These calculated values have been blurred a little, so none is exact.

Question: For Cl on Se's site next to a vacancy of Se in 2H-WSe2 (P63/mmc), what is the complex binding energy for (Cl_Se–v_Se)¹⁻ formed from Cl_Se⁰ + v_Se¹⁻ (> 0 is attractive) in approximate HSE06? Answer: 0.90 eV.
Approximate HSE06 | the S-Y pair (S_O–Y_Hf) in monoclinic hafnium oxide (P2_1/c) (remark: a level of S_O–Y_Hf may be missing) | complex binding energy for EF at the CBM (> 0 is attractive) | about 0.0 eV
Property: complex binding energy for EF at the CBM (> 0 is attractive); system: Ba on Hf's site next to Ca on Hf's site in monoclinic HfO2 (P21/c); approximate HSE06 value: about -0.7 eV.
For a system consisting of the Nb-vacancy pair (Nb_Ti–v_O) in tetragonal strontium titanate (I4/mcm) (remark: sensitive to the host's soft mode; the perfect host can distort, which the reference lacks), the approximate HSE06 complex binding energy for EF at midgap (> 0 is attractive) is -0.7 eV.
